AgMg(110) on top of fluorite-type BaF2(110) by ML-r²SCAN+rVV10 (remark: this method failed a lab check) => work of separation 0.6 J/m^2
AlGaSb (87.5% Al)/AlAsSb (81.25% Sb) heterostructure (substrate: Al0.125Ga0.875Sb(110)) by ML-HSE06+SOC (remark: this method failed a lab check) => valence band offset Ev(Al0.875Ga0.125Sb) − Ev(AlAs0.1875Sb0.8125) 0.2 eV
YAl0.5Sc0.5O3/BiGa0.75In0.25O3 heterostructure (substrate: SrTiO3(001)) by an ML model of a dielectric-dependent hybrid+SOC (remark: this method failed a lab check) => conduction band offset Ec(BiGa0.75In0.25O3) − Ec(YAl0.5Sc0.5O3) -2.4 eV
AuRbBr6 (P-1) by ML-r²SCAN+rVV10 => hole mass 2.3 m0
C14H16N14Zn (C2/m) by ML-r²SCAN+rVV10 => CBM effective mass 7 m0
BaB2Se6 (Cmce), B and Ba on each other's sites, charge: 0 by ML-r2SCAN => antisite pair formation energy (nearby sites) 4.2 eV
Au (Fm-3m), dilute As solute by ML-r2SCAN => solution enthalpy referenced to the pure solute element 0.9 eV
Ti7C6 (R-3) by ML-PBEsol => bulk elastic modulus 229 GPa
amorphous Si92Al8 oxynitride with 33% N by ML-HSE06 (remark: a learned potential made the glass) => predicted Eg (with band tails) 4.8 eV
ZnRuSrP (P4/nmm), (001) surface by ML-r2SCAN => surface energy σ 0.6 J/m^2
two-layer ScAgAs2Te6 by ML-r²SCAN+rVV10 (remark: this method failed a lab check) => work of separation 0.33 J/m^2
KCdN3O6 (R3) by ML-HSE06 => high-frequency dielectric constant 2.6
AuK6F2Cl3 (C2/m) by ML-r²SCAN+rVV10 => hole mass 5 m0
GeS (Pnma), (100) surface by ML-r²SCAN+rVV10 => VBM depth below vacuum 5.1 eV
Rh3CaP2 (Imma), (101) surface by ML-r2SCAN => surface energy σ 1.4 J/m^2
Mg2Fe2Mn (Cmmm), (010) surface by ML-r2SCAN => WF 3.4 eV
Ti3Mg2O8 (P63mc), Se interstitial defect by an ML model of the study of a defect (r²SCAN, against HSE06's band edges) (remark: further charges may be stable) => E_form (mid-gap Fermi level, growth conditions favoring the defect) 0.7 eV
Sr2PoO4 (I41/a), (100) surface by ML-r²SCAN+U+rVV10 => surface energy σ 0.8 J/m^2
VNb3O10 (P21/c) by ML-r2SCAN => predicted Eg 2.2 eV
interface between Pt3Ba and a-ZrO2 by ML-r2SCAN (remark: a learned potential made the glass) => unrelaxed W_sep 1.7 J/m^2
GaSrAgSe3 (Cm) by ML-r²SCAN+rVV10 => bulk elastic modulus 46 GPa
YPd3/AlSb(001) contact by ML-r2SCAN => interfacial energy 0.0 J/m^2
Be25Ge7Te3Se36 (Cm) by ML-r²SCAN+rVV10 => bulk elastic modulus 61 GPa
TlSe2IO8 (C2/m) by ML-HSE06 => predicted Eg 3.6 eV